Predictions of a model fitted to DFT for real and hypothetical materials (not first-principles results).

With ML-r2SCAN, we obtain for hexagonal LuMgNi (space group #189) an elastic constant (C44) of 39.0 GPa.